Formula, Space group, Functional, Result
TaSiAu4, P4/mmm, ML-r2SCAN, unscreened plasma energy (minimum over polarisation directions) 4.9 eV
BeAl2Te2S2, C2, ML-r2SCAN, polaron-renormalized electron effective mass 0.5 m_e
Ni3Rh4Ge, I4/mmm, ML-r2SCAN, Fermi-level density of states g(E_F) in the presence of SOC 0.8 per eV per atom
Gd11YFe20O48, F222, ML-r2SCAN, μ_0M 0.19 T
KBeVCl6, C2, ML-r2SCAN+U+rVV10 shifted to the HSE06 gap, photon energy at which the direct absorption coefficient reaches 1 μm⁻¹ 3.1 eV
BaV2F12, P42/mmc, ML-r2SCAN+rVV10, predicted band gap volume deformation potential 0.3 eV
(NO2)TlF4, P21/c, ML-r2SCAN+rVV10 shifted to the HSE06 gap, double refraction for 589 nm light 0.10
Ca4SnO6, Immm, ML-r2SCAN with spin–orbit coupling, α (VB spin splitting) 0.000 eV Å